Note: every value here is a machine-learned estimate of the named method's result; none was calculated or measured. Some random noise has been added.

For substitutional Bi on the Si site at the interface of HfSn (relaxed from COD 2310242) on Si(100) (remark: an idealized interface), the segregation energy expected from estimated r²SCAN is about -1.2 eV.
Q: What is the estimated HSE binding energy (positive if they attract) (between neutral defects) for interstitial B next to interstitial Mo in zinc-blende ZnS (F-43m)? A: 3.50 eV.
For copper on the silicon site complexed with carbon on the silicon site (Cu_{Si}–C_{Si}) in hafnon (HfSiO4), the estimated HSE E_b (neutral pair from neutral constituents, positive means attraction) is about 0.57 eV.
Estimated r²SCAN | ZrO2(210) (polar orthorhombic hafnia structure) coated with TiAl(101), with a sheet density of 1.1e15 Si atoms per cm² at the boundary (remark: not checked against measurements) | work of separation (relaxed separated slabs minus the joined interface, per unit area, with the impurity on its preferred side) | about 1.0 J/m^2
Estimated HSE pairing energy (positive if bound) for neutral pair from neutral constituents for substitutional tin on the silicon site complexed with substitutional vanadium on the silicon site in zinc-blende Si0.5Ge0.5 (ordered arrangement of the alloy atoms): about 0.31 eV.
The estimated r²SCAN value of the relaxed adhesion energy (work per area to split the interface, minimized over which surface keeps the impurity) for a layer of Ag(111) on a substrate of TiSi2(111) (C49 structure) with B impurities at 1.2e15 cm⁻² sandwiched between them (remark: not checked against measurements) is 1.1 J/m^2.
The value we adopt for the estimated HSE binding energy (neutral pair from neutral constituents, positive if bound) of a S interstitial defect neighboring a Cu substitutional on B in cubic boron arsenide is about 1.5 eV.
The entry for a copper interstitial defect next to a nitrogen-on-oxygen substitution (Cu_{i}–N_{O}) in rutile titanium dioxide records the estimated HSE pairing energy (neutral pair from neutral constituents, > 0 is attractive) as 2.6 eV.
For the association energy (neutral pair from neutral constituents, positive = bound) of the complex formed by a Sc interstitial defect and an Au interstitial defect (Sc<sub>i</sub>–Au<sub>i</sub>) in cubic BAs (F-43m), estimated HSE yields 1.7 eV.
